About these data: all values are estimated by a machine-learned model of the named method and are neither calculated nor measured. Some random noise has been added.

Going by ML-predicted r2SCAN, the interfacial dopant segregation energy for the Sc3CoC4/SiGe(001) heterointerface hosting substitutional Ga on the Si site (remark: an idealized interface) should be -1.15 eV.
Our ML-predicted HSE06 estimate of the pair binding energy (neutral charge states, negative if unbound) for a complex of the Be_Si substitutional defect and a single P atom replacing Si at nearest-neighbour separation in 3C-SiC is 3.03 eV.
The value we adopt for the ML-predicted HSE06 binding energy (separated minus paired, all defects neutral) of an extra Pd atom between lattice sites and the O monovacancy on neighbouring sites in monoclinic HfO2 is 2.8 eV.
For the relaxed film-substrate work of separation for W(110) bonded to LaOBr(001) (matlockite structure) with 0.92 ML of Si in between (remark: this method failed a lab check: a work of adhesion's change between two substrates), the ML-predicted r2SCAN+rVV10 value is 0.29 J/m².
In the case of the nearest-neighbour pair of a single Sc interstitial and a single S atom replacing O in polar orthorhombic HfO2, the defect binding energy (pair and separate parts all uncharged, positive means bound) from ML-predicted HSE06 is about 0.4 eV.
The ML-predicted r2SCAN+rVV10 functional places the relaxed work of separation (cost per unit area of detaching the film, with the impurity on the more favourable face) for an interface holding 9.9 O atoms per square nanometre between Zn(0001) and anti-CdI2-type Ta2C(01-12) (remark: this method has passed no lab check, and failed one on pairs that react) at about 0.4 J/m².
The ML-predicted HSE06 data give the neutral-state binding energy for a complex of interstitial N and one N atom in an interstitial position at nearest-neighbour separation in germanium as 1.7 eV.
With the ML-predicted HSE06 functional, the binding energy (cost of moving the two defects far apart, all species neutral) for the first-neighbour pair formed by the Pd_i defect and Be on the Si sublattice in ZrSiO4 works out to about 6.6 eV.
[ML-predicted r2SCAN] The work of separation after relaxation for In(101) in contact with BaF2(111) (fluorite structure) across an interface containing C at an areal density of 6.1 nm^-2 (remark: not checked against measurements) is 0.2 J/m2.
If ML-predicted r2SCAN is used for an interface holding Cl at a dose of 8.2e14 cm^-2 between Re(0001) and ζ-Fe2N-type Mo2C(111) (remark: not checked against measurements), the resulting relaxed interfacial work of separation is about 0.4 J/m2.
Note on a single B2As2V defect in silicon: total binding energy (fully separated minus clustered, neutral charge states throughout) with ML-predicted HSE06 is 4.97 eV.
The ML-predicted r2SCAN value of the segregation energy (minimum dopant energy over interface sites minus its energy within the semiconductor) for the C_i defect at the interface between ZrGe2 and Ge(001) (remark: an idealized interface) is -3.5 eV.
For a system consisting of the complex formed when the Li_i defect joins the N3V complex in silicon, the ML-predicted HSE06 sequential binding energy (energy with which the preformed neutral cluster holds one further neutral interstitial) is 2.1 eV.
